Estimated by a model fitted to DFT

crystal & space group & system & theory & result \\
\hline
ferroelectric orthorhombic HfO2 & - & complex formed by a Mo-on-Hf substitution and a Sr-on-Hf substitution & ML-predicted hybrid DFT (HSE06) & binding energy (positive if they attract) (Fermi level at the conduction band's bottom) -1.22 eV \\
zinc-blende GaP & F-43m & C on P's site next to a vacancy of P & surrogate hybrid DFT (HSE06) & binding energy (positive if they attract) (C_P(-1) + v_P(+1) → C_P–v_P(0)) 0.56 eV \\
wurtzite BeO & P6_3mc & complex formed by a Ca-on-Be substitution and a W-on-Be substitution & ML-hybrid DFT (HSE06) & binding energy (positive if they attract) (Fermi level at the conduction band's bottom) 0.21 eV \\
alpha-GaN & - & complex formed by a Mn-on-Ga substitution and a Nb-on-Ga substitution & ML-estimated hybrid DFT (HSE06) & binding energy (positive if they attract) (Mn_Ga(-1) + Nb_Ga(+2) → Mn_Ga–Nb_Ga(+1)) 1.23 eV \\
diamond-cubic Ge & Fd-3m & complex formed by a substitutional O dopant and interstitial F & surrogate hybrid DFT (HSE06) & binding energy (positive if they attract) (Fermi level at the valence band's top) 1.58 eV \\
m-ZrO2 & - & complex formed by a F-on-O substitution and a Sn-on-Zr substitution & ML-predicted hybrid DFT (HSE06) & binding energy (positive if they attract) (Fermi level at mid-gap) 0.08 eV \\
diamond cubic Si & Fd-3m & complex formed by interstitial Cr and interstitial Cu & surrogate hybrid DFT (HSE06) & binding energy (positive if they attract) (Cr_i(+1) + Cu_i(+1) → Cr_i–Cu_i(+2)) -0.09 eV \\
4H-SiC & P6_3mc & complex formed by a Ga-on-Si substitution and interstitial K & ML-estimated hybrid DFT (HSE06) & binding energy (positive if they attract) (Ga_Si(-1) + K_i(+1) → Ga_Si–K_i(0)) 0.68 eV \\
hexagonal La2O3 & - & complex formed by a C-on-La substitution and a native O interstitial & ML-hybrid DFT (HSE06) & binding energy (positive if they attract) (C_La(+1) + O_i(0) → C_La–O_i(+1)) 0.14 eV \\
wurtzite AlN & P63mc & Li on Al's site next to Ni on Al's site & ML-predicted hybrid DFT (HSE06) & binding energy (positive if they attract) (Li_Al(+1) + Ni_Al(0) → Li_Al–Ni_Al(+1)) 0.63 eV \\
sinoite (Si2N2O) & - & complex formed by a vacancy on the Si sublattice and interstitial H & ML-hybrid DFT (HSE06) & binding energy (positive if they attract) (v_Si(0) + H_i(+1) → v_Si–H_i(+1)) 2.05 eV \\
HfZrO4 & Pc & As on O's site next to W on Zr's site, an ordered alloy & ML-predicted hybrid DFT (HSE06) & binding energy (positive if they attract) (As_O(-1) + W_Zr(+2) → As_O–W_Zr(+1)) 1.61 eV \\